Approximate values from a learned model for possibly hypothetical materials (not first-principles results):

We ran ML-HSE06 on a nitrogen-for-oxygen substitution (N_O) in CsHoK2O8P2 (P-3m1) (remark: further charges may be stable; 4f levels left out) and found that its (0/1-) acceptor level above the valence band is 2.7 eV. We ran ML-HSE06 on an iron-for-potassium substitution (Fe_K) in AlCuF6K2 (I4/mmm) (remark: further charges may be stable) and found that its (0/1-) acceptor level above the valence band is 3.8 eV. We ran ML-r2SCAN+rVV10 with HSE06 band edges on Mg on Ga's site in GaAl2Sb3 (Cc) (remark: further charges may be stable) and found that its (0/1-) acceptor level above the valence band is 0.0 eV. We ran ML-DD-RSH-CAM on a dysprosium-for-hafnium substitution (Dy_Hf) in AgHf6Na2O15Y (P2_1/m) (remark: further charges may be stable; 4f levels left out) and found that its (0/1-) acceptor level above the valence band is 1.7 eV. We ran ML-r2SCAN+rVV10 with HSE06 band edges on a lithium-for-lead substitution (Li_Pb) in PbSe (Fm-3m) (remark: further charges may be stable) and found that its (0/1-) acceptor level above the valence band is 0.0 eV. We ran ML-HSE06 on a tellurium-site vacancy (V_Te) in Cu3NbTe4 (P-43m) (remark: further charges may be stable) and found that its (0/1-) acceptor level above the valence band is 1.4 eV. When V on Tc's site in KTcO4 (I41/a) is calculated with ML-HSE06 (remark: further charges may be stable), the (0/1-) acceptor level above the valence band is 3.6 eV. We ran ML-HSE06 on a niobium-for-sodium substitution (Nb_Na) in F5Na (I4/m) (remark: further charges may be stable) and found that its (0/1-) acceptor level above the valence band is 4.0 eV. When a chlorine-for-oxygen substitution (Cl_O) in BaCa2F2O6Si2 (Cmcm) is calculated with ML-r2SCAN with HSE06 band edges (remark: further charges may be stable), the (0/1-) acceptor level above the valence band is 5.1 eV. We ran ML-r2SCAN with HSE06 band edges on Al vacancy in Ag2CdZn3Al2Se8 (P1) (remark: further charges may be stable) and found that its (0/1-) acceptor level above the valence band is 0.9 eV. When a tellurium-site vacancy (V_Te) in ordered AgInTe0.5Se1.5 (C2) is calculated with ML-r2SCAN+rVV10 with HSE06 band edges (remark: further charges may be stable), the (0/1-) acceptor level above the valence band is 0.9 eV. When P on Si's site in SiO2 (P3221) is calculated with ML-HSE06 (remark: further charges may be stable), the (0/1-) acceptor level above the valence band is 6.2 eV. When a gallium-for-phosphorus substitution (Ga_P) in InP (P6_3mc) is calculated with ML-HSE06 (remark: further charges may be stable), the (0/1-) acceptor level above the valence band is 0.7 eV. We ran ML-DD-RSH-CAM on an indium antisite on the phosphorus site (In_P) in ordered In0.875Ga0.125P (F-43m) (remark: further charges may be stable) and found that its (0/1-) acceptor level above the valence band is 1.0 eV. We ran ML-r2SCAN with HSE06 band edges on interstitial hafnium (Hf_i) in orthorhombic perovskite CdHfO3 (remark: further charges may be stable) and found that its (0/1-) acceptor level above the valence band is 4.1 eV. We ran ML-r2SCAN with HSE06 band edges on a magnesium-for-aluminum substitution (Mg_Al) in chalcopyrite Ga0.5Al0.5N (remark: further charges may be stable) and found that its (0/1-) acceptor level above the valence band is 0.8 eV.